Surrogate-model predictions

[estimated r2SCAN+rVV10] I4/mmm NbGa3(001) on Pnma BaCO3(101) (remark: this method failed a lab check: work of separation): work of separation W_sep = 0.6 J/m^2
[estimated r2SCAN+rVV10] ScAs (100) on top of Ba4As2O (001) (remark: this method failed a lab check: work of separation): work of separation W_sep = 0.6 J/m^2
[estimated r2SCAN+rVV10] Pbcn W2C(101) on Cmcm TaB(001): work of separation W_sep = 5.3 J/m^2
[estimated r2SCAN+rVV10] SrRuO3 (010) on top of ilmenite-type CaSnO3 (10-14) (remark: this method failed a lab check: work of separation): work of separation W_sep = 1.5 J/m^2
[estimated r2SCAN+rVV10] Zr5Te4 (110) on top of IrO2 (110): work of separation W_sep = 2.6 J/m^2
[estimated r2SCAN+rVV10] Nb5B6 (010) on top of In (001): work of separation W_sep = 3.3 J/m^2
[estimated r2SCAN+rVV10] Nb2C (100) on top of W5Si3 (100): work of separation W_sep = 3.3 J/m^2
[estimated r2SCAN+rVV10] Ti4O5 (100) on top of Y5Ge3 (10-10): work of separation W_sep = 2.5 J/m^2
[estimated r2SCAN+rVV10] P63/mmc Ti3Al(10-10) on I41/amd ScPO4(110) (remark: this method failed a lab check: work of separation): work of separation W_sep = 1.6 J/m^2
[estimated r2SCAN+rVV10] AgGaTe2 (110) on top of TaVO5 (100): work of separation W_sep = 0.2 J/m^2
[estimated r2SCAN+rVV10] TaSb2 (20-1) on top of LuPd (100): work of separation W_sep = 2.6 J/m^2
[estimated r2SCAN+rVV10] Sc2C (0001) on top of Ge2ON2 (100) (remark: this method failed a lab check: work of separation): work of separation W_sep = 4.5 J/m^2
[estimated r2SCAN+rVV10] LaRu2 (111) on top of Co2MnGa (100): work of separation W_sep = 3.3 J/m^2
[estimated r2SCAN+rVV10] Bi (01-12) on top of Ga2AsP (100) [zincblende (110)] (remark: this method failed a lab check: work of separation): work of separation W_sep = 0.7 J/m^2
[estimated r2SCAN+rVV10] NbSe2 (0001) on top of AgAlSe2 (101) (remark: this method failed a lab check: work of separation): work of separation W_sep = 0.3 J/m^2
[estimated r2SCAN+rVV10] Sn (110) on top of ZrPtGe (001): work of separation W_sep = 2.3 J/m^2
[estimated r2SCAN+rVV10] Hf (10-11) on top of LaSeF (10-12) (remark: this method failed a lab check: work of separation): work of separation W_sep = 1.9 J/m^2
[estimated r2SCAN+rVV10] Be (0001)–HfGeO4 (001) interface (remark: this method failed a lab check: a work of adhesion's change between two substrates): work of separation W_sep = 1.3 J/m^2
[estimated r2SCAN+rVV10] Ir2P (111) on top of Sn (110): work of separation W_sep = 2.5 J/m^2
[estimated r2SCAN+rVV10] Po (100) on top of rhombohedral BaTiO3 (11-20) (remark: this method failed a lab check: work of separation): work of separation W_sep = 0.5 J/m^2
[estimated r2SCAN+rVV10] Pnma CaSnO3(100) on Fm-3m Rb2Se(110): work of separation W_sep = 0.9 J/m^2
[estimated r2SCAN+rVV10] Fm-3m Pt(111) on I41md TaAs(001): work of separation W_sep = 5.9 J/m^2
[estimated r2SCAN+rVV10] P4/mbm Hf3Si2(110) on Pm-3n Nb3Pt(110): work of separation W_sep = 5 J/m^2
[estimated r2SCAN+rVV10] NiGe (001) on top of NbSe3 (001): work of separation W_sep = 1 J/m^2
[estimated r2SCAN+rVV10] LaSn3 (110) on top of V3Sn (110): work of separation W_sep = 3.8 J/m^2
[estimated r2SCAN+rVV10] SrSn (010) on top of tetragonal MoO2 (100): work of separation W_sep = 1.6 J/m^2
[estimated r2SCAN+rVV10] I4/mmm Sr2ZnN2(001) on I4/mmm CaO2(001): work of separation W_sep = 0.8 J/m^2
[estimated r2SCAN+rVV10] Ti2GaC (0001) on top of V2O5 (001) (remark: this method failed a lab check: work of separation): work of separation W_sep = 5.1 J/m^2
[estimated r2SCAN+rVV10] HfRu (111) on top of ZrB12 (111): work of separation W_sep = 5.3 J/m^2
[estimated r2SCAN+rVV10] NiAs (10-11) on top of TaN (11-20) (P-62m): work of separation W_sep = 1.7 J/m^2
[estimated r2SCAN+rVV10] NiGe (001) on top of KInTe2 (100) (remark: this method failed a lab check: work of separation): work of separation W_sep = 0.6 J/m^2
[estimated r2SCAN+rVV10] P63/mmc Pt2Si3(0001) on P63/mmc CaIn2P2(0001) (remark: this method failed a lab check: work of separation): work of separation W_sep = 2.2 J/m^2